Surrogate-model predictions

## wurtzite ZnO [P63mc], B on Zn's site next to Mo on Zn's site
ML-estimated DFT-HSE06 results
binding energy for $\mathrm{B_{Zn}}^{•}$ + $\mathrm{Mo_{Zn}}^{•}$ -> ($\mathrm{B_{Zn}}$-$\mathrm{Mo_{Zn}}$)$^{••}$ (positive = bound): -0.22 eV

## baddeleyite (zirconium dioxide), nearest-neighbor $\mathrm{Y_{Zr}}$–$\mathrm{Na_{i}}$ pair
surrogate DFT-HSE06 results
binding energy for $\mathrm{Y_{Zr}}^{×}$ + $\mathrm{Na_{i}}^{•}$ -> ($\mathrm{Y_{Zr}}$-$\mathrm{Na_{i}}$)$^{•}$ (positive = bound): 0.17 eV